# Properties predicted by machine learning (not simulated directly)

With ML-HSE, we obtain for Ca_{Sr} in orthorhombic SrCaSn2O6 (space group Pmn21, no. 31) (remark: further charges may be stable) a (+1/0) level relative to the valence band maximum of 0.5 eV. Calculations on triclinic La8LuGa5Al2O24 (space group P-1, no. 2) with ML-r²SCAN yield an optical dielectric constant calculated with r2SCAN of 4.5. Calculations on Mg_{Al} in orthorhombic InAlN2 (space group Pmc21, no. 26) with an ML model of the study of a defect (r2SCAN, against HSE06's band edges, with one trapped carrier's self-interaction removed) (remark: further charges may be stable) yield a defect formation energy for a midgap Fermi level, minimized over the allowed atomic chemical potentials of 0.9 eV. With ML-r2SCAN+rVV10 with HSE06 band edges, we obtain for the purple plague (111)/1L tin monoxide contact (remark: this method failed a lab check) an n-type barrier height of 1.6 eV. Calculations on cubic LiAg2In (space group Fm-3m, no. 225) with ML-r2SCAN, from the Fermi surface yield an average plasma frequency of 8.4 eV. With ML-r²SCAN, we obtain for the (001) surface of Pd4Pb (space group I4/m) a surface energy γ of 1.3 J/m2. Calculations on Cu_{i} in tetragonal lanthanum orthovanadate (space group I41/amd, no. 141) with ML-DD-RSH-CAM (remark: further charges may be stable) yield a (+1/0) level relative to the valence band maximum of 4.7 eV. With ML-r²SCAN, we obtain for rhombohedral FeZr12C8O8 (space group R-3m, no. 166) a formation enthalpy of -2.0 eV atom⁻¹. Calculations on orthorhombic Ba4Cu5Ag (space group Amm2, no. 38) with ML-r²SCAN yield a shear modulus μ of 12 GPa. Calculations on Zr3In5 (space group Pbcm) with ML-r²SCAN yield a predicted E_gap of 0.0 eV. With ML-HSE, we obtain for BeIn2Te4 (space group I-4) an ε∞ of 8. With ML-r²SCAN, we obtain for the (10-11) face of rhombohedral La3Zn2Ta3O14 (space group R-3m, no. 166) a surface energy γ of 1.2 J/m2. Calculations on monoclinic N20H18 (space group C2, no. 5) with ML-r2SCAN+rVV10 yield an electron effective mass of 9 m_0. With ML-RPBE, we obtain for the (012) face of monoclinic FePd2Pt (space group P21/m, no. 11) a RPBE ΔE_ads(*H) of -0.4 eV. Calculations on In0.1875Ga0.8125As0.625Sb0.375/In0.5Ga0.5As on InP(110) with ML-HSE06 + SOC (remark: this method failed a lab check) yield a valence band step from In0.5Ga0.5As to In0.1875Ga0.8125As0.625Sb0.375 of 0.4 eV. Calculations on largely disordered Lu3Pb deposited on a-Al2O3 with ML-r²SCAN (remark: a learned potential made the glass; this method failed a lab check) yield a WF_eff of 3.3 eV.